Estimates from a network trained on simulations for known or invented materials:

With ML-DFT-HSE06, we obtain for C15H19BaN3O2 (space group P-1) a predicted direct band gap of 4.12 eV.

Calculations on Ag1 As3 O9 Pb1 (space group No. 2) with ML-r2SCAN shifted to the HSE06 gap+SOC yield a real refractive index (589 nm) of 1.94.

With ML-DFT-r2SCAN, we obtain for Co2 La1 Ti2 (space group No. 139) a C$_{44}$ of 27.8 GPa.

Calculations on Bi4As3Se (space group I4/mmm) with ML-DFT-r2SCAN yield an absorptive part ε$_{2}$ of the interband dielectric function averaged from 800 to 2500 nm of 54.1.

Calculations on Ca1 S8 Ta4 (space group No. 194) with ML-DFT-r2SCAN yield an average acoustic velocity of 2.86 km s⁻¹.

With ML-r2SCAN+rVV10, we obtain for Bi1 In2 Se1 (space group No. 63) a solar absorptance at zero transmittance of 47.7 %.

Calculations on Cr1 Mn2 Pd1 (space group No. 123) with ML-DFT-r2SCAN yield a solar absorptance at zero transmittance of 47.2 %.

Calculations on Ag vacancy in AgInSi2As4 (space group I-4) with ML-r2SCAN with HSE06 band edges (remark: further charges may be stable) yield a donor ionization energy (+/0) of 1.20 eV.

Calculations on Sr2MgAu4Bi3 (space group P-4m2) with ML-DFT-r2SCAN yield a real part of the dielectric constant at a wavelength of 633 nm of 1.6.

With ML-r2SCAN+U, we obtain for Cu2 Mg1 O4 Pt1 (space group No. 65) a predicted volume deformation potential of the band gap a$_{V}$ of -1.64 eV.

With ML-DFT-r2SCAN, we obtain for Cu2GaBSe4 (space group I-4) an effective mass of the hole polaron of 0.54 m_0.

With ML-DFT-r2SCAN, we obtain for La4IrAu2 (space group C2/m) a DOS at the Fermi level of 0.89 per eV per atom.

With ML-r2SCAN+U, we obtain for Ir8 K2 O13 (space group No. 166) a crystallographic density D$_{x}$ of 9.8 g/cm^3.

Calculations on As1 I1 S2 Sr4 (space group No. 139) with ML-DFT-r2SCAN yield a r2SCAN band gap without spin-orbit coupling of 1.59 eV.

Calculations on Mo1 O7 P2 Zn1 (space group No. 14) with ML-r2SCAN+U yield an electron DOS effective mass of 1.31 m_0.

Calculations on the interface of GaAs$_{1-x}$Sb$_{x}$ (x = 0.75) with InAs, (001) orientation, at the in-plane lattice constant of InAs with ML-HSE06+SOC yield a predicted E$_{g}$(InAs) of 0.290 eV.